a-B₀.₇Sc₀.₃O₀.₉₁N₀.₃₉ deposited on 4H-SiC | ML-r2SCAN with hybrid band edges (remark: a learned potential made the glass; this method failed a lab check) | conduction band offset (barrier for electrons) 1.90 eV
a-Al₀.₆Si₀.₄O₁.₇ deposited on 1L molybdenum diselenide | ML-r2SCAN with hybrid band edges (remark: a learned potential made the glass; this method failed a lab check) | conduction band offset (barrier for electrons) 1.97 eV
a-Be₀.₈La₀.₂O₁.₁ deposited on 4H-SiC | ML-r2SCAN with hybrid band edges (remark: a learned potential made the glass; this method failed a lab check) | conduction band offset (barrier for electrons) 1.37 eV
a-Nb₀.₆Si₀.₄O₂.₃ deposited on 1L molybdenum diselenide | ML-r2SCAN with hybrid band edges (remark: a learned potential made the glass; this method failed a lab check) | conduction band offset (barrier for electrons) 0.16 eV
a-Ti₀.₈Ga₀.₂O₁.₉ deposited on gallium arsenide | ML-r2SCAN with hybrid band edges (remark: a learned potential made the glass; this method failed a lab check) | conduction band offset (barrier for electrons) 0.69 eV
a-Hf₀.₈Y₀.₂O₁.₉ deposited on AlGaAs₂ | ML-r2SCAN with hybrid band edges (remark: a learned potential made the glass; this method failed a lab check) | conduction band offset (barrier for electrons) 1.34 eV
a-Al₂Zn₂O₅ deposited on gallium arsenide | ML-r2SCAN with hybrid band edges (remark: a learned potential made the glass; this method failed a lab check) | conduction band offset (barrier for electrons) 0.78 eV
a-Ca₀.₉Al₀.₁O₁.₀₅ deposited on 4H-SiC | ML-r2SCAN with hybrid band edges (remark: a learned potential made the glass; this method failed a lab check) | conduction band offset (barrier for electrons) -0.38 eV
amorphous La0.6Ta0.4O1.9 on 4H-SiC | ML-r2SCAN with hybrid band edges (remark: a learned potential made the glass; this method failed a lab check) | conduction band offset (barrier for electrons) 0.41 eV
a-Si₀.₇Sc₀.₃O₁.₈₅ deposited on gallium arsenide | ML-r2SCAN with hybrid band edges (remark: a learned potential made the glass; this method failed a lab check) | conduction band offset (barrier for electrons) 3.29 eV
amorphous Si0.5Zr0.5O1.71N0.19 on 4H-SiC | ML-r2SCAN with hybrid band edges (remark: a learned potential made the glass; this method failed a lab check) | conduction band offset (barrier for electrons) 1.17 eV
amorphous Al0.5Ga0.5O1.29N0.14 on monolayer MoS2 | ML-r2SCAN with hybrid band edges (remark: a learned potential made the glass; this method failed a lab check) | conduction band offset (barrier for electrons) 1.02 eV
amorphous Si0.9Mg0.1O1.9 on SiGe | ML-r2SCAN with hybrid band edges (remark: a learned potential made the glass; this method failed a lab check) | conduction band offset (barrier for electrons) 3.44 eV
a-Ga₂Zr₂O₇ deposited on SiGe | ML-r2SCAN with hybrid band edges (remark: a learned potential made the glass; this method failed a lab check) | conduction band offset (barrier for electrons) 1.16 eV
a-Al₀.₅Zr₀.₅O₁.₅N₀.₁₇ deposited on gallium nitride | ML-r2SCAN with hybrid band edges (remark: a learned potential made the glass; this method failed a lab check) | conduction band offset (barrier for electrons) 1.63 eV
a-Ta₀.₉Mg₀.₁O₂.₀₁N₀.₂₂ deposited on gallium antimonide | ML-r2SCAN with hybrid band edges (remark: a learned potential made the glass; this method failed a lab check) | conduction band offset (barrier for electrons) 1.24 eV
a-Mg₀.₉Y₀.₁N₂.₄₅ deposited on Ge₇Sn | ML-r2SCAN with hybrid band edges (remark: a learned potential made the glass; this method failed a lab check) | conduction band offset (barrier for electrons) 2.63 eV
a-Ti₀.₆Zr₀.₄O₂ deposited on 4H-SiC | ML-r2SCAN with hybrid band edges (remark: a learned potential made the glass; this method failed a lab check) | conduction band offset (barrier for electrons) -0.26 eV
a-Sr₂Sc₂O₅ deposited on gallium nitride | ML-r2SCAN with hybrid band edges (remark: a learned potential made the glass; this method failed a lab check) | conduction band offset (barrier for electrons) 1.64 eV
a-Al₀.₆Si₀.₄O₁.₂₄N₀.₃₁ deposited on 4H-SiC | ML-r2SCAN with hybrid band edges (remark: a learned potential made the glass; this method failed a lab check) | conduction band offset (barrier for electrons) 1.45 eV
a-Hf₀.₉P₀.₁O₂.₀₅ deposited on gallium nitride | ML-r2SCAN with hybrid band edges (remark: a learned potential made the glass; this method failed a lab check) | conduction band offset (barrier for electrons) 2.19 eV
a-Ti₀.₈Al₀.₂O₁.₉ deposited on gallium nitride | ML-r2SCAN with hybrid band edges (remark: a learned potential made the glass; this method failed a lab check) | conduction band offset (barrier for electrons) 0.81 eV
amorphous Si0.8Ga0.2O1.9 on Ge | ML-r2SCAN with hybrid band edges (remark: a learned potential made the glass; this method failed a lab check) | conduction band offset (barrier for electrons) 3.47 eV
a-Al₀.₉Nb₀.₁O₁.₆ deposited on gallium nitride | ML-r2SCAN with hybrid band edges (remark: a learned potential made the glass; this method failed a lab check) | conduction band offset (barrier for electrons) 2.26 eV